Calculated results with some random noise added

approximate HSE06 predicts that a single Sr atom replacing Hf next to the Sr-on-Hf substitution in monoclinic HfO2 in P21/c (remark: the host may rearrange around Sr_Hf–Sr_Hf(0); the host may rearrange around Sr_Hf(0)) has a binding energy with pair and constituents neutral of 1.48 eV.